Machine-learning estimates for real and hypothetical materials (not calculations):

Compound; Space group; Functional; Result
triclinic Ca(FeO3)2·V2O; P-1; ML-r2SCAN meta-GGA; optical dielectric constant calculated with r2SCAN 6.93
orthorhombic K2Zn2ThSe3S2; Cmcm; ML-HSE06 hybrid DFT; ε_∞ 4.81